Surrogate-model predictions

Formula & System & Functional & Remark & Result \\
\hline
zinc-blende SiC & P in place of one Si atom paired with Y in place of one Si atom & ML-predicted HSE06 & shallow levels aren't counted & location of ε(+1/0) above the valence band edge 0.27 eV \\
monoclinic HfO2 & Si_O-Zr_Hf complex & ML-HSE06 & shallow levels aren't counted & (-1/-2) level measured from the valence band maximum 3.42 eV \\